Provenance: each value below was estimated by a machine-learned model emulating the named method, and none was calculated or measured. Some random noise has been added.

For interstitial Zr trapped by a complex of one vacancy and four Zn on adjoining lattice sites in germanium (remark: all defects neutral), the incremental interstitial binding energy at the ML-estimated HSE06 level of theory is about 2.1 eV.
If ML-estimated HSE06 is used for the nearest-neighbour configuration of the Sr_Si substitutional defect and the Sc-on-Ge substitution in SiGe, the resulting binding energy (separated minus paired, all defects neutral) is 2.6 eV.
Density functional theory with ML-estimated HSE06 puts the vacancy-dopant cluster binding energy (amount by which the neutral cluster lies below all its isolated neutral parts) for the vacancy-dopant cluster S3SiV in Ge (Fd-3m) at 6.4 eV.
ML-estimated HSE06 total complex binding energy (summed formation energies of the neutral constituents minus that of the neutral cluster) for a complex of one vacancy and one Zn and three Se on adjoining lattice sites in Si (Fd-3m): 9.8 eV.
We consider the S-on-Si substitution next to Ru on the Si sublattice in silicon (remark: all defects neutral), for which the ML-estimated HSE06 pair binding energy is 1.9 eV.
The table lists the ML-estimated HSE06 total binding energy (fully separated minus clustered, neutral charge states throughout) for a vacancy with two Al and two Se on neighbouring lattice sites in silicon as 6.91 eV.
According to ML-estimated HSE06, the total vacancy-dopant binding energy for the C3TeV complex in Si (Fd-3m) (remark: all defects neutral) equals 4.93 eV.
When one Mn atom in an interstitial position and Ba occupying one Ge site in adjacent positions in the SiGe lattice is treated with ML-estimated HSE06, the neutral binding energy (referenced to the two isolated neutral defects, positive if pairing is favoured) is 2.30 eV.
The ML-estimated HSE06 number for the full dissociation energy (cost of separating the cluster into a vacancy and individual dopants, all neutral) of a vacant site bordered by two C and one Zn in substitutional positions in silicon is about 2.33 eV.
As for the 1NN complex of interstitial F with Ca on the Si sublattice in Si (Fd-3m), the pair stabilization energy (energy saved by combining two neutral defects into a neutral complex) with ML-estimated HSE06 comes out at 2.4 eV.
At the ML-estimated HSE06 level, the pair binding energy (neutral charge states, negative if unbound) for a pair of adjacent defects in SiGe (F-43m) comprising the Re-on-Si substitution and Br occupying one Ge site is 1.8 eV.
As for the Y-on-Ge substitution immediately neighbouring O substituting for Ge in Ge (Fd-3m) (remark: all defects neutral), the defect-pair binding energy with ML-estimated HSE06 comes out at 3.57 eV.
The short answer is that the ML-estimated HSE06 defect binding energy (pair and separate parts all uncharged, positive means bound) for the 1NN complex of Sn at a site normally held by Ge with F on a host lattice site in germanium is 1.46 eV.
Q: What is the ML-estimated HSE06 interstitial trapping energy for a vacancy with one P on neighbouring lattice sites in Ge (Fd-3m) with interstitial Cu attached (remark: all defects neutral)? A: 3.9 eV.
In the case of the Nb_Si substitutional defect paired with Sc at a site normally held by Ge at nearest-neighbour distance in SiGe (remark: all defects neutral), the defect-pair binding energy from ML-estimated HSE06 is 2.9 eV.
